Surrogate-model predictions

film of HoMg(110) (Pm3̄m) on Gd₂BiO₂(001) (I4/mmm) / ML-r2SCAN+rVV10 / work of separation 2.29 J m-2
I41md TaAs(001) on I4/mmm Sr2TiO4(001) / ML-r2SCAN+rVV10 (remark: this method failed a lab check: work of separation) / work of separation 1.42 J m-2
film of Pt₂Ge₃(100) (Pnma) on TbPO₄(100) (I4₁/amd) / ML-r2SCAN+rVV10 (remark: this method failed a lab check: work of separation) / work of separation 0.81 J m-2
film of ThN(111) (Fm3̄m) on Sb₂Te₃(0001) (R3̄m) / ML-r2SCAN+rVV10 (remark: this method failed a lab check: work of separation) / work of separation 1.76 J m-2
film of AcOCl(001) (P4/nmm) on BaBiO₃(010) (C2/m) / ML-r2SCAN+rVV10 / work of separation 1 J m-2
film of LiF(100) (Fm3̄m) on ZnGeAs₂(110) (I4̄2d) / ML-r2SCAN+rVV10 / work of separation 0.2 J m-2
film of BaSrTi₂O₆(100) (I4mm) [perovskite (110)] on CdZnTe₂(100) (P4̄m2) [zincblende (110)] / ML-r2SCAN+rVV10 / work of separation 0.67 J m-2
film of Pd₄Se(001) (P4̄2₁c) on Ti₂O₃(011̄2) (R3̄c) / ML-r2SCAN+rVV10 / work of separation 2.5 J m-2
Cmce Ga(111) on F-43m LiAlGe(110) / ML-r2SCAN+rVV10 (remark: this method failed a lab check: work of separation) / work of separation 1.42 J m-2
film of Al₂O₃(0001) (R3̄c) on K₃As(0001) (P6₃/mmc) / ML-r2SCAN+rVV10 / work of separation 1.21 J m-2
I4/mmm Y2BiO2(101) on R-3m SrSn2As2(0001) / ML-r2SCAN+rVV10 / work of separation 0.6 J m-2
film of Cu₁₅Si₄(100) (I4̄3d) on PbS(100) (Fm3̄m) / ML-r2SCAN+rVV10 (remark: this method failed a lab check: work of separation) / work of separation 1.27 J m-2
P6/mmm YSi2(11-20) on P6/mmm LaCu2(10-11) / ML-r2SCAN+rVV10 / work of separation 2.1 J m-2
film of Pt₂Si₃(0001) (P6₃/mmc) on Cu₃Au(111) (Pm3̄m) / ML-r2SCAN+rVV10 / work of separation 2.47 J m-2
film of ScGe₂(001) (Cmcm) on K₃OI(100) (Pm3̄m) / ML-r2SCAN+rVV10 (remark: this method failed a lab check: work of separation) / work of separation 1.29 J m-2
film of YRh₂(100) (Fd3̄m) on ZnTe(100) (F4̄3m) / ML-r2SCAN+rVV10 (remark: this method failed a lab check: work of separation) / work of separation 1.8 J m-2
film of AlB₂(101̄1) (P6/mmm) on Ag₃PO₄(110) (P4̄3n) / ML-r2SCAN+rVV10 (remark: this method failed a lab check: work of separation) / work of separation 2.13 J m-2
film of ScS(100) (Fm3̄m) on SrMoO₄(001) (I4₁/a) / ML-r2SCAN+rVV10 (remark: this method failed a lab check: work of separation) / work of separation 1.34 J m-2
film of NbIr₃(110) (Pm3̄m) on LaTe(100) (Fm3̄m) / ML-r2SCAN+rVV10 / work of separation 2.86 J m-2
film of HfTe₃(001) (P2₁/m) on Cu₂CdSnS₄(001) (I4̄2m) / ML-r2SCAN+rVV10 (remark: this method failed a lab check: work of separation) / work of separation 0.39 J m-2
film of Pd₂Ge(112̄1) (P6̄2m) on TbNiSb(110) (F4̄3m) / ML-r2SCAN+rVV10 (remark: this method failed a lab check: work of separation) / work of separation 2.15 J m-2
film of Si₂N₂O(110) (Cmc2₁) on Ca₂Si(001) (Pnma) / ML-r2SCAN+rVV10 / work of separation 2.14 J m-2
film of HfRu(100) (Pm3̄m) on Ti₃Se₄(101̄0) (P6₃/m) / ML-r2SCAN+rVV10 / work of separation 2.49 J m-2
film of Se(101̄0) (P3₁21) on K₂S(111) (Fm3̄m) / ML-r2SCAN+rVV10 / work of separation 0.34 J m-2
film of Cu₃Au(100) (Pm3̄m) on Sn(100) (I4₁/amd) / ML-r2SCAN+rVV10 / work of separation 2.22 J m-2
film of WC(101̄0) (P6̄m2) on TbTe(100) (Fm3̄m) / ML-r2SCAN+rVV10 / work of separation 2.04 J m-2
Pnma La2TiO5(100) on P4/nmm BiOCl(001) / ML-r2SCAN+rVV10 / work of separation 0.77 J m-2
film of Li(100) (Im3̄m) on SrS(100) (Fm3̄m) / ML-r2SCAN+rVV10 (remark: this method failed a lab check: work of separation) / work of separation 0.54 J m-2
film of YRh₂(100) (Fd3̄m) on Bi(0001) (R3̄m) / ML-r2SCAN+rVV10 / work of separation 2.1 J m-2
film of HfTe₂(0001) (P3̄m1) on ZrPtGe(001) (Pnma) / ML-r2SCAN+rVV10 / work of separation 1.1 J m-2
film of TlCl(100) (Pm3̄m) on Ca₄Bi₂O(001) (I4/mmm) / ML-r2SCAN+rVV10 / work of separation 0.43 J m-2
film of Nb₂AlC(0001) (P6₃/mmc) on YRh₂(100) (Fd3̄m) / ML-r2SCAN+rVV10 / work of separation 4.36 J m-2